Estimates for ideal, clean interfaces

Within ML-estimated r2SCAN+rVV10, Ruddlesden-Popper Ca3Ti2O7(100) with a tetragonal Zr3Te(110) overlayer (remark: this method failed a lab check: work of separation) is found to have a work of separation W_sep of 2.15 J/m^2.
Pm-3m ScPd3(100) on I-42d AgAlTe2(103) was studied in ML-estimated r2SCAN+rVV10 (remark: this method failed a lab check: work of separation), where its work of separation W_sep equals 2.1 J/m^2.
Within ML-estimated r2SCAN+rVV10, Cmcm CaAg(111) on P4/mmm MnAl(001) is found to have a work of separation W_sep of 2.09 J/m^2.
Within ML-estimated r2SCAN+rVV10, Mo(110) in contact with Si-terminated Mo5Si3(110) (remark: this method has passed no lab check, and failed one on pairs that react) is found to have a work of separation W_sep of 4.17 J/m^2.
Within ML-estimated r2SCAN+rVV10, P6/mmm BaAg5(0001) on Pm-3m BaMoO3(111) is found to have a work of separation W_sep of 2.06 J/m^2.
Within ML-estimated r2SCAN+rVV10, orthorhombic CoAsS(010) with a cubic SrHg(100) overlayer (remark: this method failed a lab check: work of separation) is found to have a work of separation W_sep of 2.01 J/m^2.
orthorhombic CaAg(001) with a B2 TiRe(100) overlayer was studied in ML-estimated r2SCAN+rVV10, where its work of separation W_sep equals 2.71 J/m^2.
rhombohedral RbTmO2(0001) with a fcc Cu(111) overlayer was studied in ML-estimated r2SCAN+rVV10 (remark: this method failed a lab check: work of separation), where its work of separation W_sep equals 0.42 J/m^2.